Crystal & Space group & System & Method & Remark & Result \\
\hline
PtSr$_6$Sb$_2$ & P$\bar{6}$2m & - & ML-r²SCAN & - & intrinsic resistivity at 300 K 117 μΩ cm \\
åkermanite-type CoSr$_2$Si$_2$O$_7$ & - & - & ML-r²SCAN+U & - & K$_0$ 96 GPa \\
MoBi$_2$O$_6$ & C2/m & - & ML-HSE & - & estimated VBM–CBM gap 2.66 eV \\
PbCO$_3$ & R3m & C vacancy (V$_\text{C}$), at the defect's most favorable μ limit & ML-r²SCAN with HSE06 band edges & further charges may be stable & midgap formation energy 2.17 eV \\